Estimated by a model fitted to DFT

When Cr on interstitial sites in charge state 0 in Ge (diamond-cubic) is calculated with ML-HSE06, the long-range migration barrier is 0.57 eV.
When one Cu atom in an interstitial position and the C-on-B substitution side by side in BN (F-43m) is calculated with ML-estimated HSE06, the binding energy (positive if they attract) (C_B(+1) + Cu_i(+1) → C_B–Cu_i(+2)) is -0.53 eV.
When Sr_C bound to a nearest-neighbour C vacancy [+2] in SiC (F-43m) (3C) is calculated with ML-r2SCAN, the energy barrier for diffusion (excluding formation) is 5.35 eV.
We ran surrogate HSE06 on a vacant O site paired with the Te-on-O substitution at nearest-neighbour distance in fluorite CeO2 (remark: shallow levels aren't counted) and found that its transition level above valence band (+2/0) is 3.04 eV.